Estimated by a model fitted to DFT

crystal & functional & remark & ideal work of separation [J/m2] \\
\hline
Zn(0001) deposited on NbB(001) & estimated r2SCAN+rVV10 & - & 3.19 \\
AlNbO₄(20-1) deposited on NdNbO₄(010) & estimated r2SCAN+rVV10 & - & 0.94 \\
Fm-3m HfC(100) on I41md NbAs(103) & estimated r2SCAN+rVV10 & - & 1.55 \\
I41md NbP(001) on P21/m TaSe3(001) & estimated r2SCAN+rVV10 & - & 2.62 \\
YF₃(101) deposited on CeO₂(111) & estimated r2SCAN+rVV10 & - & 0.91 \\
P4/nmm TaMoN(001) on Cmcm VB(111) & estimated r2SCAN+rVV10 & - & 2.41 \\
PtSb(10-10) deposited on KCuO₂(110) & estimated r2SCAN+rVV10 & this method failed a lab check: work of separation & 0.48 \\
P63/mmc Ru(10-10) on Cmcm NbB(010) & estimated r2SCAN+rVV10 & - & 5.66 \\
LaCuO₂(01-12) deposited on monoclinic BiVO₄(110) & estimated r2SCAN+rVV10 & - & 1.01 \\
InGaP₂(001) [zincblende (100)] deposited on LiF(100) & estimated r2SCAN+rVV10 & - & 0.37 \\
TiTc(100) deposited on BaO₂(110) & estimated r2SCAN+rVV10 & this method failed a lab check: work of separation & 4.96 \\
Ru(0001) on Si-ended RuSi(111) (caesium chloride structure) & estimated r2SCAN+rVV10 & this method has passed no lab check, and failed one on pairs that react & 4.63 \\
AlB2-type YSi₂(10-10) deposited on Al₄C₃(0001) & estimated r2SCAN+rVV10 & this method failed a lab check: work of separation & 1.07 \\
ScPd₃(110) deposited on hexagonal Co(10-10) & estimated r2SCAN+rVV10 & - & 3.6 \\
Ta(110) on TiAl-ended Ti3AlC(111) (antiperovskite structure) & estimated r2SCAN+rVV10 & this method has passed no lab check, and failed one on pairs that react & 4.71 \\
RbI(110) deposited on Lu₂Ti₂O₇(110) & estimated r2SCAN+rVV10 & - & 0.45 \\